# ML estimates for known or invented materials (not simulated directly)

ML-r2SCAN, quasi-harmonic to first order predicts that ordered Cd₀.₂₅Zn₀.₇₅Se in I4̄2m has an average linear CTE at 300 K (r2SCAN) of 7.3 ppm/K.

ML-r2SCAN+rVV10 predicts that SSeTi in P3̄m1 has a predicted electronic band gap of 0.00 eV.

ML-r2SCAN with HSE06 band edges gives a vanadium antisite on the Sb site in KO₈SbV₂ in Pnma (in the growth that favours it most) (remark: further charges may be stable) a formation energy with the Fermi level at midgap of 0.70 eV.

ML-r2SCAN with HSE06's shift gives amorphous gallium silicon zirconium oxide (Si/(Ga+Si+Zr) = 0.38, Zr/(Ga+Si+Zr) = 0.06) (remark: a learned potential made the glass; this method failed a lab check) a predicted Tauc gap of 4.58 eV.

ML-DFT (r2SCAN) predicts that GaIn₁₀Mg₈Sn in I4mm has a predicted electronic band gap of 0.00 eV.

ML-hybrid DFT (HSE06) predicts that ZrMg8Si7As4P12 in P1 has a formation energy of -0.49 eV per atom.

ML-DFT (r2SCAN) gives the (20-21) surface of Ti2GaC in P63/mmc an E_surf of 2.20 J m-2.

an ML model of a dielectric-dependent hybrid + spin-orbit coupling gives the interface of SrZrO₃ with Ba₀.₅Ca₀.₅Zr₀.₂₅Hf₀.₇₅O₃, pseudomorphic on KTa₀.₅Nb₀.₅O₃(001) (remark: this method failed a lab check) a ΔEv (SrZrO₃ relative to Ba₀.₅Ca₀.₅Zr₀.₂₅Hf₀.₇₅O₃) of -0.02 eV.

ML-RPBE gives the (001) surface of Zr3TiNi2B4 in Cm an Ead of N using RPBE of -2.21 eV.

ML-DFT (r2SCAN) gives the (104) surface of Fe2CoPd in P4/mmm a work function of 4.73 eV.

ML-DFT (r2SCAN) gives the Al₅La₂Rh₃(001) surface in Ibam a work function of 3.48 eV.

ML-r2SCAN+rVV10 gives Fm-3m Al(111) on I4/mmm Sr2TiO4(001) (remark: this method failed a lab check) an interfacial work of separation of 1.10 J m-2.

ML-DFT (r2SCAN) gives the Ag₇MnPd₂(210) surface in P4/mmm a work function of 4.35 eV.

ML-r2SCAN+rVV10 predicts that Co₂Ge₂MoTi in P4̄2c has a bulk modulus K of 201 GPa.

ML-DFT (r2SCAN) predicts that Ba₂Ga₅Zn in Cmcm has a plasma frequency of 2.71 eV.

ML-DFT (r2SCAN) gives C in Co at 900 K a ΔG_seg at grain boundaries of -0.64 eV.

an ML model of a dielectric-dependent hybrid + spin-orbit coupling predicts that SrSnO3/PbHfO3 on KNbO3(001) (remark: this method failed a lab check) has a ΔEc (PbHfO₃ relative to SrSnO₃) of -0.04 eV.

ML-r2SCAN with HSE06 band edges gives Zr₃Ir/6H-SiC(0001̄) (remark: this method failed a lab check) a Schottky barrier to the conduction band of 1.08 eV.

ML-r2SCAN+U predicts that Mo₂O₂₃P₄Sn₄ in P1̄ has a hole eff. mass of 11.5 m_e.

ML-DFT (r2SCAN) predicts that the Al₃DyIn₂(001) surface in Pbcn has a work function of 4.03 eV.

ML-DFT (r2SCAN) gives In₂MgSn in P4/mmm a room-temperature resistivity of 11.8 μΩ cm.

ML-DFT (r2SCAN) gives dilute-limit Bi incorporation in body-centered cubic tantalum a solution energy relative to the elemental solute of 0.73 eV.

ML-DFT (r2SCAN) predicts that the B₂BaGe₂O₈(001) surface in Pnma (from the bulk band edges) has a valence band maximum below the vacuum level of 7.47 eV.

ML-HSE06 + spin-orbit coupling gives the interface of InGaAs (12.5% In) with ZnSeTe (18.75% Te), pseudomorphic on GaAs(001) (remark: this method failed a lab check) a ΔEc (ZnSe₀.₈₁₂₅Te₀.₁₈₇₅ relative to In₀.₁₂₅Ga₀.₈₇₅As) of 0.31 eV.

ML-HSE06 + spin-orbit coupling gives the interface of CdSSe (93.75% Se) with AlGaSb (62.5% Al), pseudomorphic on InAs(001) (remark: this method failed a lab check) a ΔEv (CdS₀.₀₆₂₅Se₀.₉₃₇₅ relative to Al₀.₆₂₅Ga₀.₃₇₅Sb) of -1.32 eV.

ML-DFT (r2SCAN) gives Cu₄PdW in F4̄3m a bulk modulus K of 211 GPa.

ML-DFT (r2SCAN) predicts that Hg₂MoO₅ in P4mm has an electronic dielectric constant of 4.05.

ML-hybrid DFT (HSE06) gives Mg on Cu's site in CuGeO3 in C2 (remark: further charges may be stable) a (+/0) level relative to the valence band maximum of 2.06 eV.

ML-DFT (r2SCAN) predicts that AgPd₁₄Si₂WZn in P4̄m2 has a predicted electronic band gap of 0.00 eV.

ML-r2SCAN with hybrid band edges predicts that amorphous N0.7Al0.3O2.2 on Si (remark: a learned potential made the glass; this method failed a lab check) has a ΔEc (N₀.₇Al₀.₃O₂.₂ relative to Si) of 1.96 eV.

ML-r2SCAN+rVV10 gives V(110) on BaWO4(101) (scheelite structure) (remark: this method failed a lab check) an interfacial work of separation of 1.06 J m-2.

ML-DFT (r2SCAN) gives the LaO₆PdSb(0001) surface in P312 (from the bulk band edges) a valence band maximum below the vacuum level of 4.48 eV.